formula & symmetry & method & magnitude of the spin polarization at the Fermi level [%] \\
\hline
SrMoCo4 & R-3m & ML-r2SCAN meta-GGA & 21 \\
VIn2GeBi2Te8 & P212121 & ML-r2SCAN meta-GGA & 16 \\
V5Ru6Zn & Immm & ML-r2SCAN meta-GGA & 49 \\
Sb2Ni7 & I-42m & ML-r2SCAN meta-GGA & 8 \\
Mg5NiPb3 & P63/mcm & ML-r2SCAN meta-GGA & 3 \\
Mn13Cr3 & Amm2 & ML-r2SCAN meta-GGA & 9 \\
NbCoFe14Cu14H16 & P4 & ML-r2SCAN meta-GGA & 9 \\
NiZn2 & Cmm2 & ML-r2SCAN meta-GGA & 4 \\